Task: estimate the ML-HSE06 result for the (10-2) surface of BiSrSc5O10 (space group P21/c) (from the bulk band edges).
Answer: ionization potential (IP) 5.57 eV

Task: estimate the ML-r2SCAN+U result for Ni₂Ga₂Ge₂O₉ (0001) (space group P3̄c1).
Answer: ionization potential (IP) 6.11 eV

Task: estimate the ML-r2SCAN+rVV10 result for Y₃As₅F₁₂ (space group P6₃mc).
Answer: shear modulus μ 26.2 GPa

Q: What does ML-PBEsol give for LiNi₄CoO₆ (space group C2/m)?
A: The shear modulus μ is 103 GPa.

Q: What does ML-r2SCAN+rVV10 give for ScZr₂Be₄Bi (110) (space group I4/mmm)?
A: The surface energy per unit area is 1.41 J/m2.

Q: What does ML-r2SCAN give for amorphous SiO₂/HfO₂ with a mixed-oxide dipole layer (75% Tl, 25% Ga) (remark: a learned potential made the glass; this method failed a lab check; the HfO2 is largely crystalline)?
A: The threshold voltage shift is -1.036 V.

Task: estimate the ML-r2SCAN result for Mg₂Rh₄InAs (space group P4/mmm).
Answer: bulk modulus K 164 GPa

Q: What does ML-r2SCAN give for LaB₂ (101̄1) (space group P6/mmm)?
A: The surface energy per unit area is 1.03 J/m2.

Q: What does ML-r2SCAN with HSE06 band edges give for F replacing S (FS) in Cu₂InLaS₄ (space group I4̄2m) (at the defect's most favorable μ limit) (remark: further charges may be stable)?
A: The E_form (EF at midgap) is 1.50 eV.

Task: estimate the ML-r2SCAN, quasi-harmonic to first order result for Y₁₂Fe₆Ge (space group Im3̄).
Answer: mean linear thermal expansion coefficient at 300 K from r2SCAN 11.6 ppm/°C

Q: What does ML-r2SCAN+rVV10 with HSE06 band edges give for a film of P2₁/c lanthanum oxyorthosilicate (010) on P4/nmm lead fluorobromide (001)?
A: The hole barrier from La₂SiO₅ into PbBrF is 0.03 eV.

Task: estimate the ML-HSE06 result for a F vacancy (VF) in RbTlF₄ (space group Pbcm) (remark: further charges may be stable).
Answer: E(+1/0) - E_VBM 3.66 eV